Properties predicted by machine learning for real and hypothetical materials (not calculations).

## Al5Fe2Ru8Sn2Si3 in C2/m
ML-r²SCAN+rVV10, quasi-harmonic to first order results
mean linear thermal expansion coefficient at 300 K from r2SCAN: 7.9 ppm/°C

## triclinic La2W2O9 in P-1
ML-r²SCAN, quasi-harmonic to first order results
mean linear thermal expansion coefficient at 300 K from r2SCAN: 8.7 ppm/°C